Neural-network predictions for materials that may not exist.

CuMgO6Si2 in Cm by ML-r2SCAN+U => heat of formation -2.62 eV per atom
Fe3Ga6In2O18Ru in Ia-3 by ML-r2SCAN+U+rVV10 => heat of formation -1.89 eV per atom
BiIr2O7 in Aea2 by ML-r2SCAN+rVV10 => heat of formation -0.90 eV per atom
Ba2MgNi2 in P4/mbm by ML-DFT (r2SCAN) => heat of formation 0.10 eV per atom
AlCuPd9Sn7 in C2/m by ML-DFT (r2SCAN) => heat of formation -0.47 eV per atom
Ni4S20Ti9Zr3 in P3 by ML-DFT (r2SCAN) => heat of formation -1.48 eV per atom
Ga5NiRu6 in Immm by ML-DFT (r2SCAN) => heat of formation -0.27 eV per atom
AsCu5Pd6 in Immm by ML-DFT (r2SCAN) => heat of formation -0.19 eV per atom
DyMgSr in P4/nmm by ML-DFT (r2SCAN) => heat of formation 0.01 eV per atom
Hf3O12Rb8Zr in Pnma by ML-r2SCAN+rVV10 => heat of formation -2.70 eV per atom
Al3Fe3IrPt2Si3 in P-4m2 by ML-DFT (r2SCAN) => heat of formation -0.55 eV per atom
AcO4Sb in I41/a by ML-hybrid DFT (HSE06) => heat of formation -2.36 eV per atom
Zn4Co2Sb6Br2O17 in P21/c by ML-DFT (r2SCAN) => heat of formation -1.42 eV per atom
Sr12ZnInAu4 in C2/m by ML-DFT (r2SCAN) => heat of formation -0.45 eV per atom
Nb4O3Ru3Se14V2 in P42/mnm by ML-SCAN => heat of formation -1.05 eV per atom
Au4Pb3 in Cmcm by ML-DFT (r2SCAN) => heat of formation -0.05 eV per atom